Surrogate-model predictions for real and hypothetical materials (not calculations):

Calculations on a Ti2AlN(0001) [P63/mmc] contact on CaZn2As2(10-11) [P-3m1] with ML-r²SCAN+rVV10 with HSE06 band edges (remark: this method failed a lab check) yield an Ec − EF at the interface of 0.40 eV.

With ML-DFT-HSE06, we obtain for zinc arsenate (R3, no. 146) an ion-clamped dielectric constant of 2.96.

With ML-r²SCAN+rVV10 with HSE06 band edges, we obtain for R-3c CaCO3(10-14) on Fd-3m Ge(100) a VBO (CaCO3 relative to Ge) of -3.97 eV.

Calculations on a (001)-oriented surface of FeRh2Ir2Ga (P4mm, no. 99) with ML-RPBE yield an O adsorption energy (RPBE) of 0.36 eV.